# Values estimated by a neural network for known or invented materials (not first-principles results)

AlY3C3 (Pmma), C/Y site exchange, charge: 0 by ML-DFT (r2SCAN) → site-exchange energy for two neighboring atoms 7.2 eV
amorphous Ni45Zr33Ta22 oxynitride with 13% N by ML-r2SCAN+rVV10 (remark: a learned potential made the glass) → energy of formation -2.6 eV/atom
MnCd3Te4 (I-42m), (101) surface, from the bulk band edges by ML-hybrid DFT (HSE06) → ionization potential (IP) 6.0 eV
YCuF7 (C2/c) by ML-DFT (r2SCAN) → K0 58 GPa
film of Th2N2Te(101) (I4/mmm) on C(110) (Fd-3m) by ML-r2SCAN+rVV10 with HSE06 band edges → valence band offset Ev(Th2N2Te) − Ev(C) 1.5 eV
AlP (P63mc), Fe on Al's site by an ML model of the study of a defect (r2SCAN, against HSE06's band edges) (remark: further charges may be stable) → energy of formation of the defect with the Fermi energy at the gap centre, in the growth limit that favours it 1.5 eV
K2PdS8O26 (P-1) by ML-DFT (r2SCAN) (remark: without LO-TO splitting) → top zone-centre optical mode 1425 1/cm
NbTi2Zr3Ge3 (Fmm2) by ML-DFT-PBEsol → predicted energy band gap 0.0 eV
C12H13NO2 (P21) by ML-r2SCAN+rVV10 → formation energy from the elements -0.2 eV/atom
amorphous Al-Mo-N (23 at.% Mo and 22 at.% N, balance Al, 2.847 g/cm3) by ML-DFT (r2SCAN) (remark: a learned potential made the glass) → static relative permittivity 16
Rh4PtCuGa4La4 (C222), Pt/Cu site exchange, charge: 0 by ML-DFT (r2SCAN) → site-exchange energy for two neighboring atoms 0.3 eV
MnPoO4 (I41md), T = 300 K by ML-r2SCAN+U → lattice thermal conductivity without isotope scattering 6 W/m·K
SrTi0.75Sn0.25O3–Ba0.5Sr0.5Sn0.25Ti0.75O3 heterointerface, pseudomorphic on Ba0.5Sr0.5Sn0.25Ge0.75O3(001) by an ML model of a dielectric-dependent hybrid + SOC (remark: this method failed a lab check) → conduction band offset Ec(Ba0.5Sr0.5Sn0.25Ti0.75O3) − Ec(SrSn0.25Ti0.75O3) -0.1 eV
Cu8FeAl2 (P-1) by ML-DFT (r2SCAN) → plasma frequency 4.7 eV
Fr (Im-3m) by ML-DFT (r2SCAN) → electrical resistivity at 300 K 12 micro-ohm cm
Y13TlTe20 (C2/m) by ML-r2SCAN+rVV10 → G-modulus 15 GPa
amorphous Ti/Si-doped HfO2 (15 cation % Ti and 9 cation % Si) by ML-r2SCAN+rVV10 (remark: a learned potential made the glass) → density (d) 8.1 g/cm3
Mg6TiLa2Si4 (R-3m), (10-10) surface by ML-DFT (r2SCAN) → work function φ 3.1 eV
Al2Au4MgSc (R-3m) by ML-DFT (r2SCAN) → G-modulus 29 GPa
RbYS2 (R-3m), N on S's site by an ML model of the study of a defect (r2SCAN+rVV10, against HSE06's band edges) (remark: further charges may be stable) → energy of formation of the defect with the Fermi energy at the gap centre, in the growth limit that favours it 1.6 eV
Cu6TlTmO8 (Cm) by ML-r2SCAN+U → hole effective mass mh* 2.3 m_0
Hf4ZnNi6Sn (Pmma) by ML-DFT (r2SCAN) → formation energy from the elements -0.5 eV/atom
Ni(111) on CaF2(111) (fluorite structure) by ML-r2SCAN+rVV10 with HSE06 band edges → electron Schottky barrier 3.8 eV
barium in hexagonal close-packed cobalt at 750 K by ML-DFT (r2SCAN) → free energy change per solute atom on segregation from the bulk to grain boundaries -2.0 eV
SnSr7N6 (Ibam) by ML-DFT (r2SCAN) → hole effective mass mh* 2.9 m_0
PdIr5W2 (Amm2), (013) surface by ML-DFT (r2SCAN) → work function φ 5.2 eV
R-3m CsICl2(01-12) on Cmce LaOS(201) by ML-r2SCAN+rVV10 with HSE06 band edges → valence band offset Ev(CsICl2) − Ev(LaOS) -1.8 eV
Nd2Pd2Sn (P4/mbm), (100) surface by ML-DFT (r2SCAN) → E_ads(N) from r2SCAN -0.8 eV
Gd2SiGeO6 (P63/mmc) by ML-DFT (r2SCAN) → electron effective mass 1.8 m_0
Sn2Mg6TeP6 (Cm) by ML-hybrid DFT (HSE06) → predicted energy band gap 1.9 eV
CoSi2/diamond(001) interface by ML-r2SCAN with HSE06 band edges (remark: this method failed a lab check) → electron Schottky barrier 4.6 eV
film of CaCN2(01-12) (R-3m) on RbSmO2(10-14) (R-3m) by ML-r2SCAN+rVV10 with HSE06 band edges (remark: 4f levels left out) → valence band offset Ev(CaCN2) − Ev(RbSmO2) 0.3 eV